Within ML-r²SCAN, largely disordered MoTi on top of a-ZrO2, interfacial oxygen 4.5 nm⁻² (remark: a learned potential made the glass; this method failed a lab check) is found to have an effective work function of 3.73 eV.
Within ML-r²SCAN, PbMo on top of a-HfO2 (remark: a learned potential made the glass; this method failed a lab check) is found to have an effective work function of 4.15 eV.
Within ML-r²SCAN, ZrSb on top of a-ZrO2 (remark: a learned potential made the glass; this method failed a lab check) is found to have an effective work function of 3.81 eV.
Within ML-r²SCAN, Nb3Lu on top of a-Al2O3 (remark: a learned potential made the glass; this method failed a lab check) is found to have an effective work function of 3.53 eV.
Tl on top of a-HfSiO4 was studied in ML-r²SCAN (remark: a learned potential made the glass; this method failed a lab check), where its effective work function equals 3.98 eV.
Within ML-r²SCAN, Lu3Ni on top of a-SiO2 (remark: a learned potential made the glass; this method failed a lab check) is found to have an effective work function of 3.27 eV.
largely disordered AlNb on amorphous HfO2 with 4.5 O/nm² between them was studied in ML-r²SCAN (remark: a learned potential made the glass; this method failed a lab check), where its effective work function equals 3.86 eV.
Within ML-r²SCAN, largely disordered Tl3Ni on amorphous ZrO2 with 7 O/nm² between them (remark: a learned potential made the glass; this method failed a lab check) is found to have an effective work function of 4.95 eV.
crystalline Nb3ScN4 on top of a-ZrO2, interfacial oxygen 4.5 nm⁻² was studied in ML-r²SCAN (remark: a learned potential made the glass; this method failed a lab check), where its effective work function equals 4.57 eV.
Within ML-r²SCAN, Re3Sr on top of a-HfSiO4 (remark: a learned potential made the glass; this method failed a lab check) is found to have an effective work function of 3.64 eV.
TaTl on top of a-ZrO2 was studied in ML-r²SCAN (remark: a learned potential made the glass; this method failed a lab check), where its effective work function equals 4.02 eV.
Within ML-r²SCAN, crystalline Tc3Ta on amorphous HfO2 with 7 O/nm² between them (remark: a learned potential made the glass; this method failed a lab check) is found to have an effective work function of 4.62 eV.